amorphous Sn22Ge7Se71 was studied in ML-r²SCAN+rVV10 (remark: a learned potential made the glass), where its density ρ equals 4.73 g/cm3.
non-crystalline Si22Nb6.1Ge4.2O67.7 was studied in ML-r²SCAN+rVV10 (remark: a learned potential made the glass), where its density ρ equals 2.77 g/cm3.
non-crystalline Ti12.6Zr11.9Lu10.5O64.9 was studied in ML-r²SCAN+rVV10 (remark: a learned potential made the glass), where its density ρ equals 6.15 g/cm3.
non-crystalline La25.4Ta10.4O64.2 was studied in ML-r²SCAN+rVV10 (remark: a learned potential made the glass), where its density ρ equals 6.91 g/cm3.